Compound & Symmetry & Method & Remark & Result \\
\hline
intermetallic Sc$_{2}$ZrHf & P4/mmm & ML-r2SCAN & - & ΔE$_{f}$ 0.1 eV/atom \\
LiMgZnAlTe$_{4}$ & I$\bar{4}$ & ML-r²SCAN+rVV10 & - & estimated band gap 2.5 eV \\
GaB$_{5}$ (gallium boride) & P$\bar{6}$m2 & ML-r2SCAN & - & ΔE$_{f}$ 0.1 eV/atom \\
amorphous W–Al–La–Sr–O (15.1 at.% W, 8.5 at.% Al, 5 at.% La, 2.8 at.% Sr and 68.5 at.% O) & - & ML-r²SCAN+rVV10 & a learned potential made the glass & formation energy per atom (E$_{form}$) -2.8 eV/atom \\